Surrogate-model predictions

- 4H-SiC, Sn on C's site next to interstitial O: ML-HSE06 charge-neutral pair binding energy 0.35 eV